These calculated values have been blurred a little, so none is exact

compound	symmetry	system	theory	remark	result
wurtzite AlN	P63mc	Mg on Al's site next to Zn on Al's site	approximate HSE06 hybrid DFT	-	binding energy (Mg_Al^{1-} + Zn_Al^{0} -> (Mg_Al-Zn_Al)^{1-}, positive means attraction) -0.03 eV
ferroelectric orthorhombic hafnium dioxide	-	nearest-neighbor V_Hf–V_O pair	approximate HSE06 hybrid DFT	the host may rearrange around v_Hf–v_O(+2); a lower state of v_Hf–v_O(+2) may be missing; v_Hf(0) can rearrange into a lower defect; the host may rearrange around v_Hf(0); v_Hf can rearrange into a lower defect	binding energy (V_Hf^{0} + V_O^{2+} -> (V_Hf-V_O)^{2+}, positive means attraction) 1.54 eV
diamond cubic Si	Fd-3m	N on Si's site next to S on Si's site	approximate HSE06 hybrid DFT	-	binding energy (N_Si^{0} + S_Si^{0} -> (N_Si-S_Si)^{0}, positive means attraction) 2.24 eV
wurtzite beryllia	P63mc	nearest-neighbor B_Be–H_i pair	approximate HSE06 hybrid DFT	-	binding energy (neutral defects, positive means attraction) 4.37 eV
indium(III) phosphide	-	nearest-neighbor P_In–P_In pair	approximate HSE06 hybrid DFT	-	binding energy (P_In^{0} + P_In^{0} -> (P_In-P_In)^{0}, positive means attraction) 0.83 eV
4H-SiC	P63mc	Sc on Si's site next to Ti on Si's site	approximate HSE06 hybrid DFT	-	binding energy (EF = Ev + Eg/2, positive means attraction) 0.38 eV
β-gallia	C2/m	nearest-neighbor Ge_Ga–V_Ga pair	approximate HSE06 hybrid DFT	v_Ga can rearrange into a lower defect	binding energy (Ge_Ga^{1+} + V_Ga^{3-} -> (Ge_Ga-V_Ga)^{2-}, positive means attraction) 1.67 eV
hexagonal boron nitride	-	nearest-neighbor Be_B–V_B pair	approximate HSE06 hybrid DFT	Be_B–v_B(0) can rearrange into a lower defect; Be_B–v_B(0) has rearranged away from the named sites; Be_B–v_B can rearrange into a lower defect; v_B can rearrange into a lower defect	binding energy (neutral defects, positive means attraction) 2.31 eV
gallium(III) nitride	-	nearest-neighbor Ge_Ga–Li_Ga pair	approximate HSE06 hybrid DFT	-	binding energy (Ge_Ga^{1+} + Li_Ga^{0} -> (Ge_Ga-Li_Ga)^{1+}, positive means attraction) 0.16 eV
β-silicon nitride	-	nearest-neighbor B_Si–O_i pair	approximate HSE06 hybrid DFT	B_Si–O_i can rearrange into a lower defect	binding energy (B_Si^{1-} + O_i^{0} -> (B_Si-O_i)^{1-}, positive means attraction) 0.74 eV
alpha-quartz SiO2	P3221	As on Si's site next to C on Si's site	approximate HSE06 hybrid DFT	-	binding energy (As_Si^{1+} + C_Si^{0} -> (As_Si-C_Si)^{1+}, positive means attraction) 0.22 eV
zircon (ZrSiO4)	-	nearest-neighbor Y_Zr–Y_Zr pair	approximate HSE06 hybrid DFT	-	binding energy (neutral defects, positive means attraction) 0.72 eV
zinc-blende SiGe	F-43m	Ga on Si's site next to interstitial H, an ordered alloy	approximate HSE06 hybrid DFT	-	binding energy (Ga_Si^{1-} + H_i^{1+} -> (Ga_Si-H_i)^{0}, positive means attraction) 0.24 eV
zinc(II) oxide	-	nearest-neighbor Ga_Zn–S_O pair	approximate HSE06 hybrid DFT	-	binding energy (neutral defects, positive means attraction) -0.36 eV
Cu2O	Pn-3m	Zn on Cu's site next to interstitial H	approximate HSE06 hybrid DFT	-	binding energy (Zn_Cu^{0} + H_i^{0} -> (Zn_Cu-H_i)^{0}, positive means attraction) 0.87 eV
2H-tungsten disulphide	P63/mmc	nearest-neighbor Mo_W–N_S pair	approximate HSE06 hybrid DFT	-	binding energy (neutral defects, positive means attraction) -0.19 eV